Rough figures, taken from calculations and perturbed at random

Calculations on Al migration by the vacancy mechanism in ZnSe [F-43m] (zinc-blende, on Zn's site, paired with a vacancy of Zn, charge -1) with approximate r2SCAN yield an activation energy for migration (in all three dimensions) of 1.47 eV.
Calculations on a complex of substitutional N on the O sublattice and Si at an Y site in bixbyite Y2O3 with approximate HSE06 (remark: N_O–Si_Y(+5) has rearranged away from the named sites; N_O–Si_Y(+5) may not be converged) yield a (+5/+4) level measured from the valence band maximum of 0.86 eV.
With approximate HSE06, we obtain for Mg on Si's site next to S on C's site in 4H-SiC an energy gain upon Mg_Si(-2) + S_C(+2) → Mg_Si–S_C(0) of 2.63 eV.
With approximate HSE06, we obtain for the 0 state of O on the S site paired with a S vacancy in ZnS (zinc-blende) a hopping barrier for long-range diffusion (in all three dimensions) of 2.67 eV.
With approximate HSE06, we obtain for substitutional Mg on the Hf site and Ti occupying one Hf site side by side in polar orthorhombic HfO2 a complex binding energy, Mg_Hf(-2) + Ti_Hf(0) → Mg_Hf–Ti_Hf(-2) of 0.23 eV.
With approximate r2SCAN, we obtain for vacancy-assisted Ta on Zr sites (with V_Zr) carrying total charge -3 in ZrO2 [P21/c] (monoclinic) a migration enthalpy (along [0 0 1]) of 3.2 eV.
Calculations on the C_Al-Mg_Al complex in sapphire (Al2O3) with approximate HSE06 yield an energy of the +2/+1 transition below the conduction band bottom of 7.42 eV.
With approximate HSE06, we obtain for a Mg atom occupying a Si site beside a C_Si substitution in beta-Si3N4 [P63/m] (remark: the host may rearrange around C_Si–Mg_Si(+1)) a transition level below conduction band (+1/0) of 4.73 eV.
Calculations on interstitial Au carrying total charge +1 in wurtzite BeO with approximate HSE06 yield an activation energy for migration (within the (0 0 1) plane) of 1.26 eV.
Calculations on the C_Si-Ga_Si complex in zinc-blende SiGe [F-43m] (an ordered alloy) with approximate HSE06 (remark: C_Si–Ga_Si(-1) can rearrange into a lower defect; C_Si(0) can rearrange into a lower defect) yield a binding energy for all-neutral constituents of 0.05 eV.
Calculations on F at a site normally held by O next to Ca on the Ga sublattice in beta-Ga2O3 [C2/m] with approximate HSE06 yield a binding energy of the complex formed via Ca_Ga(-1) + F_O(+1) → Ca_Ga–F_O(0) of 1.34 eV.
Calculations on a nearest-neighbor pair of Ga in place of one Si atom and an Au_Si substitution in silicon with approximate HSE06 yield an association energy for Au_Si(+1) + Ga_Si(-1) + h⁺ → Au_Si–Ga_Si(+1) of 1.37 eV.